# Predictions of a model fitted to DFT (not first-principles results)

According to ML-r²SCAN+rVV10, Y3SiSe2 in Immm, no. 71 has a reflectance (633 nm) of 32 %.
According to ML-r²SCAN+rVV10, Hg5Be8Te4O9 in Cc, no. 9 has a widest phonon gap of 61 cm-1.
According to ML-hybrid DFT (HSE06), PbSn6Ba3O17 in R-3, no. 148 has an estimated least direct gap with spin-orbit coupling of 3.5 eV.
According to ML-DFT (r2SCAN), PaFeSb in F-43m has a largest thickness coupling k2 of 1.7 %.
At the ML-r²SCAN+rVV10 with HSE06 band edges level, cubic Cu3TaS4(110) on a rhombohedral Bi2Te2S(0001) substrate shows a conduction offset (film less substrate) of 2.7 eV.
At the ML-r²SCAN+U level, Y8InGa3O20 in P1 shows an elastic constant (C11) of 258 GPa.
According to ML-r²SCANh, Na2TlCl3 in Pmc21 has a density of 3.9 g/cm³.
At the ML-r²SCAN shifted to the HSE06 gap level, Zr3Cs2OF12 in R-3m, no. 166 shows an efficiency of an ideal solar cell 0.5 μm thick by direct absorption of 0 %.
According to ML-DFT (r2SCAN), Cr47SiC48 in P-62m has an elastic constant (C13) of 167 GPa.
At the ML-DFT (r2SCAN) level, Tl5S in P-3m1, no. 164 shows a states at Fermi level with spin-orbit coupling of 0.31 per eV per atom.
At the ML-hybrid DFT (HSE06) level, Ga2CdKSe6 in P63, no. 173 shows a refractive index of 2.4.
At the ML-DFT (r2SCAN) level, Tl2CeP2O8 in P-3, no. 147 shows a formation energy with spin-orbit coupling of -2.4 eV/atom.
At the ML-DFT (r2SCAN) level, Pd2BiTi2 in P4/nmm, no. 129 shows an elastic constant (C66) of 43 GPa.
According to ML-DFT (r2SCAN), RuMoGe in P-6m2, no. 187 has a states at Fermi level of 0.7 per eV per atom.
According to ML-DFT (r2SCAN), CeFe3P12W in C2/m, no. 12 has a highest longitudinal phonon frequency at gamma of 496 cm-1.
According to ML-DFT (r2SCAN), Sc5Au4Ag in P4/mmm has a hydrostatic bulk modulus of 110 GPa.